# Predictions of a model fitted to DFT for real and hypothetical materials (not simulated directly)

* Mn-Co compound MnCo7 [I4/mmm]: ML-DFT-r2SCAN lowest plasmon energy 12.3 eV
* GaGeRu5 [Cmcm]: ML-DFT-r2SCAN lowest plasmon energy 21.3 eV